Estimated by a model fitted to DFT

| Crystal | Space group | Case | Method | Remark | Result |
|---|---|---|---|---|---|
| silicon | - | Pd on Si's site next to interstitial Na | estimated HSE06 | shallow levels aren't counted | transition level above valence band (0/-1) 0.94 eV |
| monoclinic ZrO2 | P21/c | Nb_Zr-Ta_Zr complex | surrogate HSE06 | - | binding energy, neutral complex from neutral partners 0.39 eV |
| beta-Ga2O3 | C2/m | single O interstitial and a single Se atom replacing O on neighbouring sites | ML-HSE06 | shallow levels aren't counted | location of ε(+5/+4) above the valence band edge 0.32 eV |
| zinc-blende SiGe | - | pair made of a vanadium interstitial defect and F replacing Si, compositionally ordered alloy | ML-estimated HSE | - | binding energy for E_F = E_v + E_g/2 (positive means attraction) 1.6 eV |
| wurtzite GaN | - | I_N substitutional defect with substitutional Ti on the Ga site as its nearest neighbour | surrogate HSE06 | - | association energy for I_N(0) + Ti_Ga(0) → I_N–Ti_Ga(0) 0.73 eV |
| zinc-blende GaP | F-43m | N_i-Na_i pair | estimated HSE06 | - | charge-conserving binding energy for N_i(0) + Na_i(+1) → N_i–Na_i(+1) 0.37 eV |
| bixbyite In2O3 | - | Sb on the In sublattice next to one Ag atom in place of a host In atom | ML-estimated HSE06 | - | reaction energy gain for Ag_In(-1) + Sb_In(+2) → Ag_In–Sb_In(+1) 1.06 eV |
| θ-Al2O3 | - | substitutional C on the O sublattice paired with Cd replacing an Al atom | ML-predicted HSE06 | - | binding energy (attraction positive) for C_O(+4) + Cd_Al(0) → C_O–Cd_Al(+4) 3.25 eV |
| bulk hexagonal BN | - | nearest-neighbor pair of an extra, interstitial manganese atom and barium on the boron site | estimated HSE06 | - | binding energy (positive if they attract) (Ba_B(-1) + Mn_i(+1) → Ba_B–Mn_i(0)) 2.28 eV |
| orthorhombic Si2N2O | - | I atom occupying a N site paired with a V_N vacancy | ML-HSE06 | - | binding energy (positive if they attract) (I_N(0) + v_N(-1) → I_N–v_N(-1)) 1.81 eV |
| 3C-SiC | - | one K atom in an interstitial position with one N atom in place of a host Si atom as its nearest neighbour | ML-estimated HSE06 | - | neutral complex dissociation energy 1.04 eV |
| rutile GeO2 | - | 1NN complex of the F_O substitutional defect with substitutional Ag on the Ge site | ML-predicted HSE06 | shallow levels aren't counted | E(+1/0) − E_VBM 0.58 eV |